Neural-network predictions for real and hypothetical materials

We ran ML-r²SCAN+rVV10 on amorphous 82.4SnO2-7Al2O3-10.7SiO2 (mol%) (remark: a learned potential made the glass) and found that its ΔE_form is -2.00 eV atom⁻¹.
We ran ML-r²SCAN+U+rVV10 on V(BF4)2 (space group C2/m) and found that its mh is 44 m_e.
We ran ML-DFT-r2SCAN on V2AlS (space group P63/mmc) and found that its bulk modulus is 110 GPa.
We ran ML-r²SCAN with hybrid band edges on amorphous Ti0.6Sm0.4O1.8 on 4H-SiC (remark: a learned potential made the glass; this method failed a lab check; 4f levels left out) and found that its conduction band offset (Ti0.6Sm0.4O1.8 relative to 4H-SiC) is -0.26 eV.